Approximate values from a learned model for real and hypothetical materials.

* monoclinic Ba2ZnSi2O7 (space group C2/c), substitutional Li impurity at the Zn site (Li_Zn), growth conditions giving the lowest defect formation energy: ML-r2SCAN with HSE06 band edges (remark: further charges may be stable) defect formation enthalpy with the Fermi energy at midgap 0.00 eV
* a-Ba0.9Lu0.1O1.05 deposited on GaN: ML-r2SCAN with hybrid band edges (remark: a learned potential made the glass; this method failed a lab check) conduction band offset (CBO, the insulator minus the semiconductor) 0.78 eV
* In0.5625Ga0.4375As/Al0.6875Ga0.3125As on GaAs(001): ML-HSE06 + SOC (remark: this method failed a lab check) electron barrier from the first layer into the second layer 0.69 eV
* orthorhombic Ti5TaFe6 (space group Cmmm): ML-r2SCAN, quasi-harmonic to first order r²SCAN orientation-averaged coefficient of linear thermal expansion at room temperature 7.4 ×10⁻⁶ K⁻¹
* monoclinic FrLaO2 (space group C2/c): ML-r2SCAN+rVV10 m_h* 2.50 m_0
* P63mc MoN (10-10)/I4/mmm Sr3Ti2O7 (001) interface: ML-r2SCAN+rVV10 with HSE06 band edges (remark: this method failed a lab check) electron injection barrier 0.15 eV
* In0.5625Al0.4375P/In0.5Ga0.5P on Al0.375Ga0.625P(001): ML-HSE06 + SOC (remark: this method failed a lab check) electron barrier from the first layer into the second layer 0.23 eV
* orthorhombic Zn5Te4S (space group Pbcn): ML-r2SCAN+rVV10 formation enthalpy -0.56 eV per atom
* film of P21 Te2O5 (10-1) on P63/mmc MoTe2 (0001): ML-r2SCAN+rVV10 with HSE06 band edges hole barrier from the film into the substrate -2.57 eV
* Au4Zn2In (space group R-3m): ML-r²SCAN ħω_p 7.40 eV
* orthorhombic Ce3NiCl4F7 (space group Ama2): ML-r2SCAN+U formation enthalpy -3.40 eV per atom
* film of P21/c Ba2TiO4 (10-1) on P21/c SrNb2O6 (010), lattice match 2: ML-r2SCAN+rVV10 with HSE06 band edges hole barrier from the film into the substrate 0.40 eV
* Pt dissolved in Au at 800 K: ML-r²SCAN GB segregation free energy -0.06 eV
* triclinic Sc2SiBi2SbTe5Se5 (space group P-1): ML-r2SCAN+rVV10 formation enthalpy -0.73 eV per atom
* rhombohedral Sr3GdRhO6 (space group R-3c): ML-r²SCAN formation enthalpy -2.78 eV per atom
* orthorhombic Al4Zn12Cu9Rh27 (space group Pmn21): ML-r²SCAN average linear thermal expansivity at room temperature 10.4 ×10⁻⁶ K⁻¹